ML estimates for known or invented materials (not calculations).

When the junction between SiGe (Ge fraction 0.90625) and SiSn (Sn fraction 0.03125), pseudomorphic on Si0.53125Ge0.46875(001) is calculated with ML-HSE06 with spin–orbit coupling (remark: this method failed a lab check), the conduction-band offset (Si0.96875Sn0.03125 minus Si0.09375Ge0.90625) is -0.58 eV.